Approximate values from a learned model (not simulated directly)

## amorphous Ge32Te44Se24
ML-r2SCAN+D3 results
remark: a learned potential made the glass
formation energy: -0.02 eV/atom

## Na2Te3 [Pnma], (201) surface, from the bulk band edges
ML-r2SCAN+rVV10 results
ionization energy: 4.59 eV

## tetragonal AgCuAl$_2$S$_4$ [I-4], antisite S on the Cu sublattice ($\mathrm{S_{Cu}}$), in the growth regime where the defect forms most readily
ML-r2SCAN with HSE06 band edges results
remark: further charges may be stable
formation energy with Fermi level in mid gap: 1.26 eV

## cubic MnRu$_3$ [Pm-3m], paired Mn-on-Ru and Ru-on-Mn antisites, charge: 0
ML-DFT (r2SCAN) results
energy to exchange two nearby atoms: 0.18 eV

## melt-quenched amorphous B$_{16.9}$Si$_{16.2}$Al$_{2.2}$Y$_{1.5}$O$_{63.2}$
ML-r2SCAN+rVV10 results
remark: a learned potential made the glass
Young's modulus: 45.1 GPa

## monoclinic MgHg$_2$Br$_6$ [C2/m]
ML-hybrid DFT (HSE06) results
predicted band gap: 3.23 eV

## cubic chromium [Im-3m], dilute Ga impurity
ML-DFT (r2SCAN) results
heat of solution from its element: -0.15 eV

## MgGaIO6 [P312]
ML-DFT (r2SCAN) results
mean electron effective mass: 0.43 m_e

## TiN(001) on top of GaPO$_4$(01−12) (berlinite type)
ML-r2SCAN+rVV10 with HSE06 band edges results
electron barrier: 1.82 eV

## Zn(0001) on top of HfO$_2$(100) (polar orthorhombic hafnia structure)
ML-r2SCAN+rVV10 with HSE06 band edges results
electron barrier: 1.45 eV

## orthorhombic LiCuCdGeS$_4$ [Pna2$_1$]
ML-DFT (r2SCAN) results
hole mass: 1.79 m_e

## tantalum containing dissolved antimony at 900 kelvin
ML-DFT (r2SCAN) results
free energy of segregation to grain boundaries: -0.67 eV

## Y2GaAs [Cmcm], (010) surface
ML-RPBE results
adsorption energy of O by RPBE: -1.47 eV

## tetragonal In$_3$Ge$_2$(221) surface [P4/mbm]
ML-DFT (r2SCAN) results
surface energy: 0.41 J/m2

## NdCo₂As₂ [P4/nmm], Va_Co[0], Co-rich regime
ML-DFT (r2SCAN) results
formation energy: 0.10 eV

## Cs2NdYTe4 [P2/m]
ML-r2SCAN+rVV10 results
remark: without LO-TO splitting
highest zone-center phonon frequency: 164 cm-1

## tetragonal Ti$_7$SiNi$_{16}$O$_{32}$ [I4mm]
ML-r2SCAN, quasi-harmonic to first order results
mean linear thermal expansion at 300 K by r2SCAN: 6.9 10⁻⁶/K

## Al0.9375Ga0.0625As0.875P0.125/GaP on GaAs(001)
ML-HSE06 + SOC results
remark: this method failed a lab check
electron barrier from the first layer into the second: -0.06 eV

## rhombohedral K$_3$Sn$_2$ClF$_6$ [R-3c], antisite Sn on the K sublattice ($\mathrm{Sn_{K}}$), in the growth regime where the defect forms most readily
ML-r2SCAN with HSE06 band edges results
remark: further charges may be stable
formation energy with Fermi level in mid gap: 0.95 eV

## orthorhombic Sc$_3$Mn$_2$Co$_2$Cu$_{12}$Rh$_3$ [Pmm2]
ML-DFT (r2SCAN) results
plasma frequency: 3.09 eV

## tetragonal CaNi$_2$P$_2$ [I4/mmm]
ML-DFT (r2SCAN) results
shear modulus: 82 GPa

## Gd2HfTiO7 [C2/c]
ML-PBEsol+U results
static dielectric constant: 36.3

## Li2Ti3O6 [Fddd]
ML-DFT (PBEsol) results
formation energy: -2.83 eV/atom

## monoclinic K$_3$Rb$_3$Na$_2$Ce$_4$Te$_{12}$ [C2/m]
ML-r2SCAN+rVV10 results
hole mass: 3.01 m_e

## tetragonal Y$_5$SnS$_4$ [I4/m]
ML-r2SCAN, quasi-harmonic to first order results
mean linear thermal expansion at 300 K by r2SCAN: 11.7 10⁻⁶/K

## CaSnO3/Y0.5Bi0.5Al0.25Sc0.75O3 on AgNbO3(001)
an ML model of a dielectric-dependent hybrid + SOC results
remark: this method failed a lab check
electron barrier from the first layer into the second: 0.91 eV

## Zn2GeS4 [I-42m]
ML-r2SCAN+rVV10 results
bulk modulus: 48.6 GPa

## La3InTe6 [P21212]
ML-DFT (r2SCAN) results
electronic permittivity: 11.1

## triclinic CaLa$_2$Cu$_3$O$_7$ [P-1]
ML-r2SCAN+U results
bulk modulus: 134 GPa

## melt-quenched amorphous W$_{15.93}$La$_{13.78}$Zn$_{0.92}$O$_{69.37}$
ML-r2SCAN+rVV10 results
remark: a learned potential made the glass
formation energy: -2.90 eV/atom

## BaCuSeF [P4/nmm], S on F's site
ML-r2SCAN with HSE06 band edges results
remark: further charges may be stable
transition level above valence band (0/-1): 0.05 eV

## CoPt(001)/InSe(0001) (P-6m2) Schottky contact
ML-r2SCAN+rVV10 with HSE06 band edges results
remark: this method failed a lab check
electron barrier: 0.34 eV